Output of a DFT surrogate for known or invented materials

formula  space group  functional  volume-normalised absorption cross-section of a small spherical particle in water over 400–700 nm [μm²/μm³]
Sc₄SnGeC₂  No. 187  ML-DFT-r2SCAN  19.9
Sr₂Mg₁₆Zr  No. 160  ML-DFT-r2SCAN  13.4
Ba₄Mg₃Zn₃Cu₃Ni  No. 160  ML-r²SCAN+rVV10  30.0
U₂Mn₃Si₅  No. 128  ML-DFT-r2SCAN  13.6
In₄CaSe₅  No. 139  ML-r²SCAN+rVV10  9.2
TeP₄Sb₁₂  No. 204  ML-DFT-r2SCAN  8.59
Rh₂HfGa  No. 225  ML-DFT-r2SCAN  11.0
ZrNbCu₂B₄  No. 99  ML-DFT-r2SCAN  13.2
CaSc₃Te₄  No. 65  ML-DFT-r2SCAN  11.5
Sc₄GaPd  No. 123  ML-DFT-r2SCAN  21.0
Ba₂ZnAl₃Sn₄  No. 115  ML-DFT-r2SCAN  11.0
Hf₂Sc₄Al₃Ga₃Ni₆  No. 38  ML-DFT-r2SCAN  14.3
Ba2LaZn6  P6/mmm  ML-DFT-r2SCAN  33.9
MnPdGa  No. 194  ML-DFT-r2SCAN  21.0
VCr₂Co  No. 131  ML-DFT-r2SCAN  8.96
Sc6Ag5  Cm  ML-DFT-r2SCAN  25.4
TiV₆W₅  No. 71  ML-DFT-r2SCAN  11.2
InNi₃Ir₃  No. 124  ML-DFT-r2SCAN  11.9
In3Ni7Pd6Pt5  F-43m  ML-DFT-r2SCAN  17.2
LaPt₆Si₅  No. 65  ML-DFT-r2SCAN  13.3
Ni₂PdS₄  No. 2  ML-DFT-r2SCAN  21.0
CaMg4Zr5In5  P4/mmm  ML-DFT-r2SCAN  15.9
Y₂Au₃Ni  No. 25  ML-DFT-r2SCAN  23.9
Si₃IrCu₂  No. 123  ML-DFT-r2SCAN  13.4